ML estimates for materials that may not exist (not calculations).

a-ZnO-Al2O3-Nb2O5 (molar ratio 65.8:18.1:16.1) / ML-r²SCAN (remark: a learned potential made the glass) / static dielectric constant: 14.7
a-In2O3-ZnO-GeO2 (molar ratio 65.3:21.5:13.2) / ML-r²SCAN (remark: a learned potential made the glass) / static dielectric constant: 15.3
a-B2O3-SiO2 (molar ratio 72.4:27.6) / ML-r²SCAN (remark: a learned potential made the glass) / static dielectric constant: 3.64
a-Zr0.51Al0.49O0.75N0.67 / ML-r²SCAN (remark: a learned potential made the glass) / static dielectric constant: 19.5
amorphous Si59Al27B14 oxynitride with 13% N / ML-r²SCAN (remark: a learned potential made the glass) / static dielectric constant: 5.08
amorphous Hf83Sc17 oxynitride with 48% N / ML-r²SCAN (remark: a learned potential made the glass) / static dielectric constant: 24.6
amorphous W50Hf26Al24 oxide / ML-r²SCAN (remark: a learned potential made the glass) / static dielectric constant: 10.0
amorphous TiO2-doped GeO2 (19 mol% TiO2) / ML-r²SCAN (remark: a learned potential made the glass) / static dielectric constant: 6.98
amorphous Zn89B11 oxide / ML-r²SCAN (remark: a learned potential made the glass) / static dielectric constant: 11.4
amorphous Ge16As16Se43S25 / ML-r²SCAN (remark: a learned potential made the glass) / static dielectric constant: 7.8
amorphous Y67Si33 oxide / ML-r²SCAN (remark: a learned potential made the glass) / static dielectric constant: 13.6
a-Al2O3-HfO2-TiO2 (molar ratio 50.4:45.1:4.5) / ML-r²SCAN (remark: a learned potential made the glass) / static dielectric constant: 12.2
a-HfO2-CaO-Al2O3-TiO2 (molar ratio 51.9:25.9:8.1:14.1) / ML-r²SCAN (remark: a learned potential made the glass) / static dielectric constant: 16.6
a-SiO2-GeO2-HfO2-Ga2O3 (molar ratio 37.4:34.2:21.4:7) / ML-r²SCAN (remark: a learned potential made the glass) / static dielectric constant: 7.24
a-Ga10Se90 / ML-r²SCAN (remark: a learned potential made the glass) / static dielectric constant: 9.6
a-Te33Sb31Se23As13 / ML-r²SCAN (remark: a learned potential made the glass) / static dielectric constant: 35.2